These calculated values have been blurred a little, so none is exact

According to approximate HSE06, the first-neighbour pair formed by the Si_Hf substitutional defect and Ca at a site normally held by Hf in monoclinic HfO2 (P21/c) has an association energy for Ca_Hf(-2) + Si_Hf(0) → Ca_Hf–Si_Hf(-2) of 0.68 eV.

According to approximate HSE06, the C_Al-La_Al complex in corundum (Al2O3) (remark: C_Al–La_Al(-4) has rearranged away from the named sites; the host may rearrange around C_Al–La_Al(-4); C_Al–La_Al(-4) may not be converged; the host may rearrange around C_Al(-3)) has a binding energy for C_Al(-3) + La_Al(0) + e⁻ → C_Al–La_Al(-4) of 2.92 eV.

According to approximate HSE06, a complex of H at an interstitial site and one N atom in an interstitial position at nearest-neighbour separation in hexagonal GaN has a binding energy, neutral complex from neutral partners of 3.07 eV.

According to approximate HSE06, a N atom occupying a C site paired with an O_C substitution in 4H-SiC has a binding energy associated with N_C(+1) + O_C(+2) → N_C–O_C(+3) of -1.05 eV.

According to approximate HSE06, the B_Si-Na_i pair in diamond cubic Si (Fd-3m) has a complex binding energy with E_F at mid-gap of 0.42 eV.

At the approximate HSE06 level, the Sr_La substitutional defect as a nearest neighbour of the H interstitial in hexagonal La2O3 shows a pair binding energy for a Fermi level at mid-gap of 0.03 eV.

At the approximate HSE06 level, the Sr_Hf-Ta_Hf complex in HfZrO4 (Pc) (an ordered alloy) shows a binding energy of the complex formed via Sr_Hf(-2) + Ta_Hf(0) → Sr_Hf–Ta_Hf(-2) of -0.4 eV.

According to approximate HSE06, a complex of the Na_Zn substitutional defect and an empty Zn lattice site at nearest-neighbour separation in zinc-blende ZnS (F-43m) (remark: Na_Zn–v_Zn can rearrange into a lower defect) has a binding energy at E_F = the conduction band's bottom of -0.63 eV.

At the approximate HSE06 level, O on the N sublattice next to Mg substituting for B in cubic BN shows a pair binding energy for a Fermi level at mid-gap of 1.95 eV.

According to approximate HSE06, the B_Ge substitutional defect directly beside one Ga atom in place of a host Ge atom in Ge-I has an energy released by the reaction B_Ge(-1) + Ga_Ge(-1) → B_Ge–Ga_Ge(-2) of -0.88 eV.

According to approximate HSE06, Hf on Si's site next to Sn on Si's site in α-quartz SiO2 (remark: the host may rearrange around Hf_Si–Sn_Si(-1)) has a pair binding energy for a Fermi level at the conduction band's bottom of 0.18 eV.

According to approximate HSE06, substitutional Si on the Ga sublattice paired with a H_i interstitial in beta-Ga2O3 (C2/m) has a binding energy of the pair in charge state 0 of -0.23 eV.

At the approximate HSE06 level, the first-neighbour pair formed by a vacancy on the Sc sublattice and Si at a site normally held by Sc in cubic Sc2O3 (Ia-3) shows a binding energy (positive if they attract) (Fermi level at mid-gap) of 1.09 eV.

At the approximate HSE06 level, the arsenic vacancy beside tin in place of one indium atom in CuAu-type InGaAs2 (an ordered alloy) shows an equilibrium binding energy at mid-gap of 0.15 eV.

At the approximate HSE06 level, the Zn vacancy and the Si_Zn substitutional defect on neighbouring sites in wurtzite ZnO (P63mc) shows a defect-pair binding energy for Si_Zn(+2) + v_Zn(0) → Si_Zn–v_Zn(+2) of 0.95 eV.

According to approximate HSE06, the 1NN complex of the O-on-S substitution with Re on the W sublattice in 2H-WS2 (P63/mmc) (remark: the donor level of Re_W is probably too deep) has an equilibrium binding energy at the conduction band's bottom of 0.06 eV.

At the approximate HSE06 level, the H interstitial directly beside C substituting for Si in SiGe, ordered as zinc blende (the real alloy is random) (remark: C_Si–H_i can rearrange into a lower defect; C_Si(0) can rearrange into a lower defect) shows a binding energy in the neutral charge state of 1.6 eV.

At the approximate HSE06 level, boron substituting for gallium beside arsenic in place of one gallium atom in zinc-blende GaAs shows a binding energy with the Fermi level at the conduction band's bottom of 0.22 eV.

At the approximate HSE06 level, the Cl_Se-Mo_W complex in 2H-WSe2 shows an energy released by the reaction Cl_Se(+1) + Mo_W(0) → Cl_Se–Mo_W(+1) of -0.28 eV.

According to approximate HSE06, the first-neighbour pair formed by Hf at a site normally held by In and substitutional Zr on the In site in cubic In2O3 has a complex binding energy with E_F at the conduction band's bottom of -0.27 eV.

According to approximate HSE06, a vacancy left by a missing Ga atom and the H_i defect side by side in crystalline InGaZnO4, with Ga and Zn ordered in rows (remark: the host may rearrange around v_Ga–H_i(0); the host may rearrange around v_Ga(0); v_Ga can rearrange into a lower defect) has a binding energy of the neutral pair of 2.95 eV.

According to approximate HSE06, fluorine in place of one oxygen atom paired with substitutional nitrogen on the oxygen sublattice in anatase TiO2 (remark: F_O–N_O(+6) has rearranged away from the named sites; F_O–N_O(+6) may not be converged) has a binding energy when E_F lies at mid-gap of -0.17 eV.

According to approximate HSE06, Mg on Cu's site next to interstitial H in cuprite Cu2O (remark: the host may rearrange around Mg_Cu–H_i(+1)) has a binding energy of the pair in charge state +1 of 0.89 eV.

According to approximate HSE06, Si at a site normally held by Zr in the first coordination shell of an extra H atom between lattice sites in monoclinic ZrO2 has an energy released by the reaction Si_Zr(0) + H_i(-1) → Si_Zr–H_i(-1) of 1.86 eV.